We used a machine-learned model to estimate what the named method would give for every value below; these are not calculations or measurements. Some random noise has been added.

Within the estimated r2SCAN+rVV10 approximation, the film-substrate work of separation (including relaxation, with the impurity remaining on the surface where it is more stable) for the Fe(110)/NiGe(011) stack with 9.4e14 atoms/cm² of aluminum between the layers (remark: this method has passed no lab check, and failed one on pairs that react) takes the value 2.70 J/m^2.
In the case of Pt(001) on LiCl(001) with 8.7e14 atoms/cm² of sulfur where the two meet (remark: not checked against measurements), the relaxed work of adhesion from estimated r²SCAN is 0.16 J/m^2.
Entry for the Sb(0001)/ZnO(101̄0) interface with 1.67 ML of chlorine (remark: this method failed a lab check: a work of adhesion's change between two substrates): estimated r2SCAN+rVV10 relaxed adhesion energy (work per area to split the interface, minimized over which surface keeps the impurity) = about 0.49 J/m^2.
With estimated r2SCAN+rVV10, the work of separation after relaxation for La(001) in contact with Nb₂C(011̄1) across an interface containing 3.8e14 nitrogen atoms per square centimetre (remark: this method has passed no lab check, and failed one on pairs that react) is 2.2 J/m^2.
The value we adopt for the estimated r2SCAN+rVV10 film-substrate work of separation (including relaxation, with the impurity remaining on the surface where it is more stable) of Ni(111) bonded to tetragonal zirconia-type ZrO₂(001) with 9.0e14 atoms/cm² of chromium in between (remark: this method failed a lab check: a work of adhesion's change between two substrates) is 2.1 J/m^2.
Density functional theory with estimated r²SCAN puts the film-substrate work of separation (including relaxation, with the impurity remaining on the surface where it is more stable) for In(101)/ZrC(001) with carbon at an areal density of 13.6 nm^-2 between film and substrate (remark: not checked against measurements) at about 0.8 J/m^2.
For the Ir(111)/α-silicon nitride-type Si₃N₄(0001) stack with 1.3e15 atoms/cm² of fluorine between the layers (remark: not checked against measurements), we find the estimated r²SCAN relaxed separation energy per unit area to be 0.53 J/m^2.
The estimated r2SCAN+rVV10 prediction for the work of separation of NiGe(011) covered first with 7.5 atoms/nm² of silicon and then with Au(001) (remark: this method has passed no lab check, and failed one on pairs that react) is 2.51 J/m^2.
The estimated r2SCAN+rVV10 prediction for the relaxed adhesion energy (work per area to split the interface, minimized over which surface keeps the impurity) of Al(111) bonded to tetragonal zirconia-type HfO₂(101) with 6.7e14 atoms/cm² of chlorine in between (remark: this method failed a lab check: a work of adhesion's change between two substrates) is about 0.94 J/m^2.
When Ir(111) on baddeleyite-type HfO₂(111) with 2.1 atoms of chlorine per square nanometre where the two meet (remark: this method failed a lab check: a work of adhesion's change between two substrates) is treated with estimated r2SCAN+rVV10, the work of separation (relaxed separated slabs minus the joined interface, per unit area, with the impurity on its preferred side) is about 0.7 J/m^2.
